A fitted model's guesses for materials that may not exist:

[ML-r2SCAN meta-GGA] MoV₄TiY₃Li (space group P3m1): current spin polarisation P = -1 %
[ML-r2SCAN meta-GGA] La3HfB6 (space group Amm2): density ρ = 6.97 g/cm^3
[ML-r2SCAN meta-GGA] FeV₃Sc₃Te₄O₆ (space group R3): magnetisation μ0M = 0.073 T
[ML-r2SCAN+U and HSE06] Fe₃Sc₃BaSiO₁₂ (space group R3): total intensity of the IR-active modes = 21827 km/mol
[ML-r2SCAN meta-GGA] IrNiTaZn (space group F4̄3m): elastic stiffness constant C11 = 262 GPa
[ML-r2SCAN with spin–orbit coupling] C14H12F2N6O2S (space group P-1): magnitude of the conduction-band spin splitting = 0.0 meV
[ML-r2SCAN meta-GGA] PdNi₆O₈ (space group Fm3̄m): electron polaron binding energy Ep = 69 meV
[ML-r2SCAN+rVV10] Zn(0001) in contact with B-ended NbB₂(0001) (remark: this method failed a lab check): Young contact angle θY = 0 °
[ML-r2SCAN meta-GGA] BaCa2(O2)3 (space group C2/c): hole eff. mass (c direction) = 2.35 m_0
[ML-r2SCAN meta-GGA] In2Ca2Ga3 (space group C2/m): θ_Debye = 263 K
[ML-r2SCAN+rVV10] Ga₂In₃Zn₂P₅ (space group C2/m): electronic density of states N(EF) with SO coupling = 0.113 per eV per atom
[ML-r2SCAN meta-GGA] Ba₃PTe₂ (space group Immm): transverse sound velocity = 1.88 km/s
[ML-r2SCAN meta-GGA] TlZrSbTeO₈ (space group C2/m): density ρ = 6.42 g/cm^3
[ML-r2SCAN+U] MgY2O4 (space group P1): estimated rate of change of the minimum vertical gap with the natural logarithm of volume = -3.21 eV
[ML-r2SCAN+rVV10] Rh₃MnS₄ (space group P4̄3m): longitudinal sound velocity = 3.95 km/s
[ML-r2SCAN meta-GGA] W₂TaC₃ (space group P6₃/mmc): modulus of elasticity = 575 GPa